Neural-network predictions for known or invented materials (not first-principles results)

ML-r2SCAN+rVV10 gives amorphous Mo97Zr3 oxide (remark: a learned potential made the glass) a Young's modulus of elasticity of 41.7 GPa. ML-r2SCAN+rVV10 gives a-Si0.96Zr0.04OxNy (N/(N+O) = 0.32) (remark: a learned potential made the glass) a Young's modulus of elasticity of 120 GPa. ML-r2SCAN+rVV10 gives a-Ga27Se73 (remark: a learned potential made the glass) a Young's modulus of elasticity of 22.5 GPa. ML-r2SCAN+rVV10 predicts that a-Hf0.52Mg0.48O1.52 (remark: a learned potential made the glass) has a Young's modulus of elasticity of 141 GPa. ML-r2SCAN gives Al15Ni37Ta48 metallic glass (remark: a learned potential made the glass; the modulus is about 15% above a fully relaxed glass's) a Young's modulus of elasticity of 148 GPa. ML-r2SCAN+rVV10 gives a-In4Se73Sn23 (remark: a learned potential made the glass) a Young's modulus of elasticity of 20.4 GPa. ML-r2SCAN+rVV10 predicts that a-As25Se22Te53 (remark: a learned potential made the glass) has a Young's modulus of elasticity of 17.6 GPa. ML-r2SCAN+rVV10 predicts that a-Ge0.46La0.24Hf0.23Si0.07O1.88 (remark: a learned potential made the glass) has a Young's modulus of elasticity of 84 GPa. ML-r2SCAN+rVV10 predicts that a-Al0.63Bi0.37O1.5 (remark: a learned potential made the glass) has a Young's modulus of elasticity of 89 GPa. ML-r2SCAN predicts that Co79La21 metallic glass (remark: a learned potential made the glass; the modulus is about 15% above a fully relaxed glass's) has a Young's modulus of elasticity of 75 GPa. ML-r2SCAN predicts that B5Fe75Ni20 metallic glass (remark: a learned potential made the glass; the modulus is about 15% above a fully relaxed glass's) has a Young's modulus of elasticity of 144 GPa. ML-r2SCAN+rVV10 gives a-La0.45W0.35Nb0.2O2.225 (remark: a learned potential made the glass) a Young's modulus of elasticity of 56 GPa. ML-r2SCAN gives amorphous Mn54B41P5 (remark: a learned potential made the glass; the modulus is about 15% above a fully relaxed glass's) a Young's modulus of elasticity of 204 GPa. ML-r2SCAN+rVV10 predicts that a-Si0.92Al0.08OxNy (N/(N+O) = 0.2) (remark: a learned potential made the glass) has a Young's modulus of elasticity of 102 GPa. ML-r2SCAN+rVV10 predicts that a-As16Ge61In23 (remark: a learned potential made the glass) has a Young's modulus of elasticity of 62 GPa. ML-r2SCAN+rVV10 predicts that a-Nb0.5Bi0.43Ti0.07O2.035 (remark: a learned potential made the glass) has a Young's modulus of elasticity of 62 GPa. ML-r2SCAN+rVV10 predicts that a-Si0.81H0.19 (2.149 g/cc) (remark: a learned potential made the glass) has a Young's modulus of elasticity of 92 GPa. ML-r2SCAN+rVV10 predicts that a-TiOxNy (N/(N+O) = 0.23) (remark: a learned potential made the glass) has a Young's modulus of elasticity of 151 GPa. ML-r2SCAN predicts that a-B15Fe59N26 (remark: a learned potential made the glass; the modulus is about 15% above a fully relaxed glass's) has a Young's modulus of elasticity of 167 GPa. ML-r2SCAN gives amorphous Al84B16 (remark: a learned potential made the glass; the modulus is about 15% above a fully relaxed glass's) a Young's modulus of elasticity of 92 GPa. ML-r2SCAN gives Fe65P13Ti15Zr7 metallic glass (remark: a learned potential made the glass; the modulus is about 15% above a fully relaxed glass's) a Young's modulus of elasticity of 134 GPa. ML-r2SCAN+rVV10 gives a-Ge3Sb4Si8Te85 (remark: a learned potential made the glass) a Young's modulus of elasticity of 18.6 GPa. ML-r2SCAN+rVV10 gives a-Al0.87Nb0.09Ti0.04O1.61 (remark: a learned potential made the glass) a Young's modulus of elasticity of 156 GPa. ML-r2SCAN+rVV10 gives a-Ge10In21Se56Te13 (remark: a learned potential made the glass) a Young's modulus of elasticity of 24.3 GPa. ML-r2SCAN+rVV10 predicts that a-Zn0.71Al0.24Ga0.05O1.145 (remark: a learned potential made the glass) has a Young's modulus of elasticity of 97 GPa. ML-r2SCAN+rVV10 gives amorphous Ge41As15Hf33S11 (remark: a learned potential made the glass) a Young's modulus of elasticity of 87 GPa. ML-r2SCAN+rVV10 predicts that Ag69La31 metallic glass (remark: a learned potential made the glass) has a Young's modulus of elasticity of 44.3 GPa. ML-r2SCAN+rVV10 gives amorphous Fe76Ta22O2 at 2.831 g/cm³ (remark: a learned potential made the glass) a Young's modulus of elasticity of 229 GPa. ML-r2SCAN+rVV10 predicts that As18Ge19Lu63 metallic glass (remark: a learned potential made the glass) has a Young's modulus of elasticity of 79 GPa. ML-r2SCAN+rVV10 predicts that amorphous Sb66Ta34 oxide (remark: a learned potential made the glass) has a Young's modulus of elasticity of 82 GPa. ML-r2SCAN+rVV10 gives amorphous Sb13Ga13Se35Te39 (remark: a learned potential made the glass) a Young's modulus of elasticity of 21.7 GPa. ML-r2SCAN gives amorphous Zr50Ca19W23N8 (remark: a learned potential made the glass; the modulus is about 15% above a fully relaxed glass's) a Young's modulus of elasticity of 63 GPa.